Ga2NiLa (#63) / ML-r²SCAN / phonon-limited resistivity at 300 K 47 μΩ cm
Mn4Zn5Co6 (Pmma) / ML-r²SCAN / phonon-limited resistivity at 300 K 23 μΩ cm